Estimated by a model fitted to DFT

We ran ML-predicted HSE06 on a K_i interstitial beside the oxygen vacancy in monoclinic ZrO2 in P21/c and found that its binding energy for v_O(0) + K_i(+1) → v_O–K_i(+1) is 0.59 eV. We ran estimated HSE06 on a cobalt atom at an interstitial site beside a phosphorus atom occupying a titanium site in anatase TiO2 and found that its binding energy for all-neutral constituents is 0.64 eV. When a nearest-neighbor pair of substitutional P on the Se sublattice and Br on the Se site in bulk 2H-WSe2 is calculated with ML-predicted HSE06, the stabilization energy of the pair in Br_Se(+1) + P_Se(-1) → Br_Se–P_Se(0) is 0.43 eV. We ran estimated HSE06 on the first-neighbour pair formed by interstitial H and C occupying one O site in zircon, ZrSiO4 and found that its association energy for C_O(+2) + H_i(+1) → C_O–H_i(+3) is 0.6 eV. We ran estimated HSE06 on the 1NN complex of the As_C substitutional defect with the Cl_i defect in diamond (C) (remark: shallow levels aren't counted) and found that its transition level above valence band (+1/0) is 2.87 eV. When the Cl-on-N substitution in the first coordination shell of a vacancy on the N sublattice in wurtzite GaN in P63mc is calculated with ML-predicted HSE06 (remark: shallow levels aren't counted), the +1/0 thermodynamic level (from VBM) is 3.13 eV. When Sb on Si's site next to Zn on Si's site in α-quartz SiO2 is calculated with ML-HSE06 (remark: shallow levels aren't counted), the ε(0/-1) referenced to the valence band edge is 1.95 eV. We ran surrogate r2SCAN on Bi on interstitial sites, q = +1 in MgO (rock-salt) and found that its rate-limiting migration barrier is 1.07 eV. We ran surrogate HSE06 on C substituting for As paired with a single F interstitial at nearest-neighbour distance in zinc-blende BAs and found that its E_B (neutral) is 2.34 eV. When a single Nb atom replacing Hf with Nb occupying one Hf site as its nearest neighbour in monoclinic HfO2 is calculated with surrogate HSE06, the binding energy (positive if they attract) (Nb_Hf(0) + Nb_Hf(0) → Nb_Hf–Nb_Hf(0)) is 0.13 eV. We ran ML-HSE06 on substitutional Ga on the Hf sublattice next to Si replacing a Hf atom in HfSiO4 in I41/amd and found that its complex binding energy, Ga_Hf(0) + Si_Hf(0) → Ga_Hf–Si_Hf(0) is 0.71 eV. When the Cd_Hf substitutional defect directly beside Mg at a site normally held by Zr in HfZrO4 in Pc (an ordered alloy) is calculated with ML-predicted HSE06, the fixed-charge binding energy (q = 0) is 1.19 eV. We ran ML-predicted HSE06 on the N_O-Ni_i complex in θ-Al2O3 (remark: shallow levels aren't counted) and found that its +3/+2 level relative to the VBM is 0.2 eV. We ran ML-HSE06 on the C_O-La_Sr pair in antiferrodistortive SrTiO3 and found that its binding energy for C_O(+4) + La_Sr(+1) → C_O–La_Sr(+5) is -0.11 eV. When a single F interstitial next to the P_Si substitutional defect in 3C-SiC is calculated with ML-HSE06 (remark: shallow levels aren't counted), the ε(+2/0) referenced to the valence band edge is 0.43 eV. When Ni on B's site next to a vacancy of B in bulk hexagonal BN is calculated with surrogate HSE06 (remark: shallow levels aren't counted), the ε(+1/0) referenced to the valence band edge is 0.63 eV. We ran estimated HSE06 on an extra, interstitial chromium atom beside germanium substituting for gallium in β-Ga2O3 and found that its complex binding energy with E_F at mid-gap is -0.78 eV. When the 1NN complex of a vacancy on the Sn sublattice with Ge substituting for Sn in rutile SnO2 is calculated with ML-predicted HSE06, the association energy for Ge_Sn(+1) + v_Sn(0) → Ge_Sn–v_Sn(+1) is 1.17 eV. We ran ML-estimated HSE06 on the nearest-neighbour pair of a single Sr atom replacing Zn and the B-on-Zn substitution in zinc-blende ZnS and found that its reaction energy gain for B_Zn(+1) + Sr_Zn(0) → B_Zn–Sr_Zn(+1) is 0.42 eV. When the Ta_Si substitutional defect adjacent to the Si interstitial in β-Si3N4 in P63/m is calculated with ML-estimated HSE06, the binding energy (positive if they attract) (Ta_Si(+1) + Si_i(0) → Ta_Si–Si_i(+1)) is 1.54 eV. We ran ML-HSE06 on the nearest-neighbour pair of B at a site normally held by Si and a single Ag atom replacing Si in diamond cubic Si in Fd-3m (remark: shallow levels aren't counted) and found that its transition level above valence band (+1/0) is 0.08 eV. When a complex of Zr substituting for Al and Be on the Al sublattice at nearest-neighbour separation in rhombohedral LaAlO3 is calculated with estimated HSE06 (remark: shallow levels aren't counted), the +1/0 thermodynamic level (from VBM) is 0.61 eV. When substitutional As on the N site with the P-on-Al substitution as its nearest neighbour in wurtzite AlN in P63mc is calculated with estimated HSE06, the defect-pair binding energy for As_N(+2) + P_Al(+2) → As_N–P_Al(+4) is -0.98 eV. We ran ML-r2SCAN on Pt migration by the interstitial mechanism in InGaAs2 in P-4m2 (ordered zinc-blende, charge 0) and found that its kinetic barrier to long-range diffusion is 0.49 eV.